Estimated by a model fitted to DFT

estimated r2SCAN+rVV10 predicts that R32 Ni₃S₂(101̄1) deposited on I4̄3d Y₂C₃(100) has a W_sep of 2.2 J/m². estimated r2SCAN+rVV10 gives Pm3̄n V₃Si(100) deposited on Pnnm PtO₂(010) (remark: this method failed a lab check: work of separation) a W_sep of 5.9 J/m². estimated r2SCAN+rVV10 predicts that P6₃/mmc V₂AlC(0001) deposited on F4̄3m TiPtSn(110) (remark: this method failed a lab check: work of separation) has a W_sep of 4.1 J/m². estimated r2SCAN+rVV10 predicts that Pm-3n Nb3Ge(100) on 4H SiC(11-20) (remark: this method failed a lab check: work of separation) has a W_sep of 3.5 J/m². estimated r2SCAN+rVV10 gives P6̄m2 ZrTe(101̄1) deposited on P2/c MgWO₄(110) (remark: this method failed a lab check: work of separation) a W_sep of 1.6 J/m². estimated r2SCAN+rVV10 gives Au(111) on rock salt-structured HfC(110) (remark: this method has passed no lab check, and failed one on pairs that react) a W_sep of 3.4 J/m². estimated r2SCAN+rVV10 predicts that Pm3̄m ThRh₃(110) deposited on P1̄ Nb₂Se₉(001) (remark: this method failed a lab check: work of separation) has a W_sep of 2.3 J/m². estimated r2SCAN+rVV10 predicts that Pm3̄m LaSn₃(111) deposited on P3̄m1 Ni₂In₃(0001) has a W_sep of 1.6 J/m². estimated r2SCAN+rVV10 gives R3̄m Pt₃Te₄(0001) deposited on R3̄m Al₄C₃(0001) (remark: this method failed a lab check: work of separation) a W_sep of 0.5 J/m². estimated r2SCAN+rVV10 predicts that I4/mmm WSi₂(101) deposited on Pnma BaI₂(101) (remark: this method failed a lab check: work of separation) has a W_sep of 0.5 J/m². estimated r2SCAN+rVV10 gives Pbam Ru₅Si₃(010) deposited on Pnma MoGe₂(001) a W_sep of 3.9 J/m². estimated r2SCAN+rVV10 gives I4/mcm Nb₅Si₃(110) deposited on F4̄3m BeSe(100) (remark: this method failed a lab check: work of separation) a W_sep of 2 J/m².